Estimated by a model fitted to DFT

{"compound": "MnF2(100)/SrCaSn(100) junction", "method": "ML-estimated r2SCAN+rVV10", "work of separation [J/m²]": 1.52}
{"compound": "LaBi(100)/Co2MnSi(111) junction", "method": "ML-estimated r2SCAN+rVV10", "work of separation [J/m²]": 2.32}
{"compound": "Ru2Si(010)/Sr3SiO(100) junction", "method": "ML-estimated r2SCAN+rVV10", "remark": "this method failed a lab check: work of separation", "work of separation [J/m²]": 1.59}
{"compound": "Ba(110) on Si2N2O(110) (sinoite structure)", "method": "ML-estimated r2SCAN+rVV10", "remark": "this method failed its lab check", "work of separation [J/m²]": 2.29}
{"compound": "I4/mcm KN3(112) on Fm-3m LiBr(100)", "method": "ML-estimated r2SCAN+rVV10", "work of separation [J/m²]": 0.31}
{"compound": "Fd-3m ZnAl2O4(100) on Cmcm AgCuS(010)", "method": "ML-estimated r2SCAN+rVV10", "work of separation [J/m²]": 1.53}
{"compound": "Ti5Se4(110)/SnO(001) junction", "method": "ML-estimated r2SCAN+rVV10", "remark": "this method failed a lab check: work of separation", "work of separation [J/m²]": 0.44}
{"compound": "R-3m Bi3Se4(0001) on Pnnm CuSe2(001)", "method": "ML-estimated r2SCAN+rVV10", "work of separation [J/m²]": 0.49}
{"compound": "NbPd3(101)/Cu(111) junction", "method": "ML-estimated r2SCAN+rVV10", "work of separation [J/m²]": 3.6}
{"compound": "TaB(001)/ZnTiO3(0001) junction", "method": "ML-estimated r2SCAN+rVV10", "remark": "this method failed a lab check: work of separation", "work of separation [J/m²]": 2.35}
{"compound": "Cu(111)/Pd13Te3(111) junction", "method": "ML-estimated r2SCAN+rVV10", "work of separation [J/m²]": 2.91}
{"compound": "BaNb7O9(001)/NdOCl(001) junction", "method": "ML-estimated r2SCAN+rVV10", "remark": "this method failed a lab check: work of separation", "work of separation [J/m²]": 0.89}
{"compound": "PtSi(100)/LiC(011) junction", "method": "ML-estimated r2SCAN+rVV10", "remark": "this method failed a lab check: work of separation", "work of separation [J/m²]": 1.66}
{"compound": "Pb(001) on BeAl2O4(100) (olivine structure)", "method": "ML-estimated r2SCAN+rVV10", "remark": "this method failed a lab check: a work of adhesion's change between two substrates", "work of separation [J/m²]": 0.92}
{"compound": "ScAs(100)/ScNi2(100) junction", "method": "ML-estimated r2SCAN+rVV10", "work of separation [J/m²]": 2.21}
{"compound": "GaP(111)B/cubic ZnS(111)B junction", "method": "ML-estimated r2SCAN+rVV10", "work of separation [J/m²]": 1.26}
{"compound": "SrNb4O6(001)/InGaAs2(001) [zincblende (100)] junction", "method": "ML-estimated r2SCAN+rVV10", "remark": "this method failed a lab check: work of separation", "work of separation [J/m²]": 1.28}
{"compound": "I4/m Ti5Te4(110) on P21/c La2SiO5(100)", "method": "ML-estimated r2SCAN+rVV10", "remark": "this method failed a lab check: work of separation", "work of separation [J/m²]": 0.71}
{"compound": "Hf2Te(001)/ZrGe2(001) junction", "method": "ML-estimated r2SCAN+rVV10", "work of separation [J/m²]": 1.73}
{"compound": "ScPt3(111)/TiGe2(010) junction", "method": "ML-estimated r2SCAN+rVV10", "work of separation [J/m²]": 3.3}
{"compound": "LiOH(001)/BaSe(100) junction", "method": "ML-estimated r2SCAN+rVV10", "work of separation [J/m²]": 0.44}
{"compound": "Pnma IrSi(010) on Pm-3m NdCd(111)", "method": "ML-estimated r2SCAN+rVV10", "work of separation [J/m²]": 3.13}
{"compound": "NiAl(110)–TiO2(101) (anatase structure) interface", "method": "ML-estimated r2SCAN+rVV10", "remark": "this method failed a lab check: a work of adhesion's change between two substrates", "work of separation [J/m²]": 0.85}
{"compound": "Pd3Te2(110)/PbI2(0001) junction", "method": "ML-estimated r2SCAN+rVV10", "remark": "this method failed a lab check: work of separation", "work of separation [J/m²]": 0.21}
{"compound": "CuGaS2(110)/Cu2HgGeS4(110) junction", "method": "ML-estimated r2SCAN+rVV10", "work of separation [J/m²]": 0.97}
{"compound": "PtSi(100)/TbVO4(110) junction", "method": "ML-estimated r2SCAN+rVV10", "remark": "this method failed a lab check: work of separation", "work of separation [J/m²]": 1.37}
{"compound": "ScSb(100)/Au(111) junction", "method": "ML-estimated r2SCAN+rVV10", "work of separation [J/m²]": 1.6}
{"compound": "Sn(101)/LaInO3(110) junction", "method": "ML-estimated r2SCAN+rVV10", "remark": "this method failed a lab check: work of separation", "work of separation [J/m²]": 0.95}
{"compound": "BaZnO2(01-12)/Cu2HgSiTe4(001) junction", "method": "ML-estimated r2SCAN+rVV10", "work of separation [J/m²]": 0.93}
{"compound": "R-3m PdCoO2(01-12) on Fm-3m Ag(100)", "method": "ML-estimated r2SCAN+rVV10", "work of separation [J/m²]": 1.64}
{"compound": "Fm-3m InTe(100) on Fm-3m YH2(111)", "method": "ML-estimated r2SCAN+rVV10", "work of separation [J/m²]": 1.35}
{"compound": "CuZn(110) on ZnWO4(010) (wolframite structure)", "method": "ML-estimated r2SCAN+rVV10", "remark": "this method failed a lab check: a work of adhesion's change between two substrates", "work of separation [J/m²]": 0.67}